Estimates, from a fitted model

Columns: ML-estimated band gap energy [eV]; ML-estimated bulk modulus K [GPa]; ML-estimated Debye temperature [K]; ML-estimated formation enthalpy [eV/atom]; ML-estimated Young's modulus [GPa]
SiW3Se5S3: 1.54 49 220 -0.66 73
Sm3Ru5O12: 0.27 180 440 -2.16 181
Al0.1Ga1.9S4Hg: 2.88 49 250 -0.75 61
Cs2La2Ti3O10: 3.49 90 390 -3.29 134
K2CdS1.4Se0.6O6: 4.73 40 300 -1.82 49.3
Ge0.03Si0.97 (Pnnm): 1.05 90 590 -0.04 143
Ga0.815Ge0.17Cu0.8096Ag0.0704S2: 2.21 80 340 -0.67 88
Bi2Te2IBr: 0.49 21 130 -0.36 26.9
Cd2C2S3Br4: 3.30 16 150 -0.39 21.5
Rb4Si3B6O17: 7.29 66 510 -2.80 110
TlSb2Se4Cl: 1.35 24 150 -0.37 28.9
K2Sb2PdS6: 1.54 22 190 -0.68 27.4
Zn2SnS4: 2.59 44 280 -0.79 59
Cu1.5Ag0.5ZnSnS4: 1.49 67 290 -0.56 72
Ca2CrNiO6: 1.19 130 500 -2.37 144
KAl0.08Te1.92O6: 1.68 100 360 -1.38 115
Se0.9S0.1: 1.96 15 150 0.01 25.1
Ca0.7Sm1.3CoO4: 1.77 150 430 -2.89 181
TiS0.08Se1.92: 0.08 39 230 -1.23 57
Al2GePbSe6: 2.03 32 200 -0.71 42.7
Yb2Al4Fe3S12: 1.45 56 310 -1.31 68
BaCu2Ge0.5Sn0.5Se4: 1.63 46 220 -0.84 55
Ba2NaCu2.99Ag0.01S5: 0.39 52 260 -1.20 59
In0.5Ga1.5HgSe4: 1.85 39 190 -0.60 51